# Estimates from a network trained on simulations for materials that may not exist

compound & theory & remark & ρ [g/cm^3] \\
\hline
a-Ni$_{0.34}$Fe$_{0.33}$B$_{0.28}$C$_{0.05}$ & ML-DFT (r2SCAN) & a learned potential made the glass & 7.48 \\
melt-quenched amorphous As$_{0.52}$Sn$_{0.48}$ & ML-r²SCAN+rVV10 & a learned potential made the glass & 5.97 \\
amorphous Al62Nb29La9 oxide & ML-r²SCAN+rVV10 & a learned potential made the glass & 4.14 \\
amorphous Ti52Ta38La10 oxide & ML-r²SCAN+rVV10 & a learned potential made the glass & 5.91 \\
melt-quenched amorphous Te$_{0.46}$Y$_{0.31}$Se$_{0.23}$ & ML-r²SCAN+rVV10 & a learned potential made the glass & 5.35 \\
melt-quenched amorphous Ta$_{0.51}$Hf$_{0.24}$Sr$_{0.13}$Zr$_{0.12}$O$_{x}$ & ML-r²SCAN+rVV10 & a learned potential made the glass & 7.52 \\
amorphous Al56Co44 oxynitride with 14% N & ML-r²SCAN+rVV10 & a learned potential made the glass & 4.06 \\
melt-quenched amorphous silicon calcium boron oxynitride (Si$_{0.63}$Ca$_{0.3}$B$_{0.07}$O$_{0.238}$N$_{0.951}$) & ML-r²SCAN+rVV10 & a learned potential made the glass & 2.89 \\
a-Mg$_{0.71}$Al$_{0.29}$ & ML-DFT (r2SCAN) & a learned potential made the glass & 2.36 \\
melt-quenched amorphous B$_{0.57}$Zr$_{0.25}$P$_{0.18}$O$_{x}$ & ML-r²SCAN+rVV10 & a learned potential made the glass & 2.96 \\
melt-quenched amorphous hafnium yttrium oxynitride (Hf$_{0.82}$Y$_{0.18}$O$_{0.764}$N$_{0.764}$) & ML-r²SCAN+rVV10 & a learned potential made the glass & 9.15 \\
a-Ta$_{0.58}$Ni$_{0.24}$Ti$_{0.18}$ & ML-DFT (r2SCAN) & a learned potential made the glass & 13.09 \\
melt-quenched amorphous Si$_{0.73}$Al$_{0.16}$B$_{0.06}$Li$_{0.05}$O$_{x}$ & ML-r²SCAN+rVV10 & a learned potential made the glass & 2.26 \\
melt-quenched amorphous As$_{0.42}$Te$_{0.33}$Ge$_{0.25}$ & ML-r²SCAN+rVV10 & a learned potential made the glass & 5.17 \\
amorphous As11Se37Ge41S11 & ML-r²SCAN+rVV10 & a learned potential made the glass & 4.44 \\
melt-quenched amorphous Te$_{0.68}$Sb$_{0.26}$Ge$_{0.06}$ & ML-r²SCAN+rVV10 & a learned potential made the glass & 5.81 \\
amorphous Ga39Si35Ta26 oxide & ML-r²SCAN+rVV10 & a learned potential made the glass & 4.65 \\
melt-quenched amorphous Ta$_{0.85}$Sc$_{0.15}$O$_{x}$ & ML-r²SCAN+rVV10 & a learned potential made the glass & 7.23 \\
melt-quenched amorphous silicon aluminum zirconium oxynitride (Si$_{0.81}$Al$_{0.12}$Zr$_{0.07}$O$_{1.509}$N$_{0.287}$) & ML-r²SCAN+rVV10 & a learned potential made the glass & 2.64 \\
melt-quenched amorphous Se$_{0.59}$Sb$_{0.18}$Si$_{0.18}$Te$_{0.05}$ & ML-r²SCAN+rVV10 & a learned potential made the glass & 4.22 \\
melt-quenched amorphous Na$_{0.71}$Si$_{0.18}$P$_{0.11}$O$_{x}$ & ML-r²SCAN+rVV10 & a learned potential made the glass & 2.69 \\
amorphous Fe70Co19Al11 & ML-DFT (r2SCAN) & a learned potential made the glass & 7.34 \\
a-Ti$_{0.66}$B$_{0.22}$Ni$_{0.12}$ & ML-DFT (r2SCAN) & a learned potential made the glass & 5.00 \\
a-Co$_{0.66}$Nb$_{0.18}$Ta$_{0.09}$B$_{0.07}$ & ML-DFT (r2SCAN) & a learned potential made the glass & 9.84 \\